NiSi2 on O-terminated diamond(110) / ML-r2SCAN with HSE06 band edges (remark: this method failed a lab check) / n-type SBH 3.14 eV
Ag$_3$Sb/BeTe(110) Schottky junction / ML-r2SCAN with HSE06 band edges (remark: this method failed a lab check) / n-type SBH 1.93 eV
Tl/β-Ga$_2$O$_3$(100) Schottky junction / ML-r2SCAN with HSE06 band edges (remark: this method failed a lab check) / n-type SBH 0.29 eV
Hf$_3$Rh$_5$/AlN(10-10) Schottky junction / ML-r2SCAN with HSE06 band edges (remark: this method failed a lab check) / n-type SBH 2.76 eV
Ir2P on GaN(0001) / ML-r2SCAN with HSE06 band edges (remark: this method failed a lab check) / n-type SBH 0.93 eV
Pd$_5$B$_2$/3C-SiC(001) Schottky junction / ML-r2SCAN with HSE06 band edges (remark: this method failed a lab check) / n-type SBH 0.61 eV
Lu5Si3 on InAlP2(001) / ML-r2SCAN with HSE06 band edges (remark: this method failed a lab check) / n-type SBH 0.82 eV
LaNi$_3$/AlSb(001) Schottky junction / ML-r2SCAN with HSE06 band edges (remark: this method failed a lab check) / n-type SBH 0.54 eV
Ti$_5$Sn$_3$/AlN(000-1) Schottky junction / ML-r2SCAN with HSE06 band edges (remark: this method failed a lab check) / n-type SBH 2.45 eV
AuPb$_3$/H-terminated diamond(110) Schottky junction / ML-r2SCAN with HSE06 band edges (remark: this method failed a lab check) / n-type SBH 4.91 eV
Ti$_2$Cu$_3$/β-Ga$_2$O$_3$(100) Schottky junction / ML-r2SCAN with HSE06 band edges (remark: this method failed a lab check) / n-type SBH 0.13 eV
YCu2 on β-Ga2O3(001) / ML-r2SCAN with HSE06 band edges (remark: this method failed a lab check) / n-type SBH -0.04 eV